formula; space group; case; theory; remark; result
Hf4TaN4; I4/m; -; ML-DFT (r2SCAN); -; predicted energy gap 0.00 eV
trigonal CaMg2Bi2(0001)/cubic NaCl(110) heterointerface; -; -; ML-r2SCAN+rVV10 with HSE06 band edges; -; valence band discontinuity ΔE_v (positive if higher in the film) 5.34 eV
Fe2TiO4; P21; -; ML-r2SCAN, quasi-harmonic to first order; -; average linear CTE at 300 K (r2SCAN) 8.8 10⁻⁶/K
magnesium lanthanum oxide glass (La/(Mg+La) = 0.5); -; -; ML-hybrid DFT (HSE06); a learned potential made the glass; predicted bandgap with tail states 4.63 eV
LiSbF4; P21/c; -; ML-r2SCAN and r2SCAN+rVV10; -; low-frequency dielectric constant 9.4
SiGe (28.125% Ge)/SiGe (65.625% Ge) heterojunction, strained to Si0.75Ge0.25 (110); -; -; ML-HSE06 with spin–orbit coupling; this method failed a lab check; valence band discontinuity ΔE_v (positive if higher in the first layer) -0.40 eV
inverse spinel NiIn2S4; Imma; -; ML-r2SCAN and PBEsol+U; -; ε_∞ 9.0
Mg12MnTl2CoPt5; Immm; (110) surface; ML-DFT (r2SCAN); -; work function φ 3.69 eV
cubic NaF(100)/rhombohedral CaSnF6(11-20) heterointerface; -; -; ML-r2SCAN+rVV10 with HSE06 band edges; -; valence band discontinuity ΔE_v (positive if higher in the film) 2.14 eV
Co10Bi3Ir5Au6; Fm-3; -; ML-DFT (r2SCAN); -; predicted energy gap 0.00 eV
GaHfN2; P4/nmm; -; ML-r2SCAN+rVV10; -; bulk modulus 200 GPa
La2Al3CO9; R3m; -; ML-DFT (r2SCAN); -; formation energy per atom -3.10 eV/atom
Ca0.5Pb0.5TiO3/KNbO3 heterojunction, strained to BaZr0.5Sn0.5O3 (001); -; -; an ML model of a dielectric-dependent hybrid with spin–orbit coupling; this method failed a lab check; valence band discontinuity ΔE_v (positive if higher in the first layer) 0.70 eV
Pb4TiO6; Cc; (13-3) surface; an ML model of the study of adsorption in HSE06+D4 (starting from r2SCAN's structures); -; oxygen adsorption energy E_ads at the HSE06-D4 level 2.67 eV
MoMg5; P6/mmm; -; ML-DFT (r2SCAN); -; bulk modulus 56 GPa
C; P6_3/mmc; isolated Co solute atom; ML-DFT (r2SCAN); -; heat of solution ΔH_sol from the pure element 5.34 eV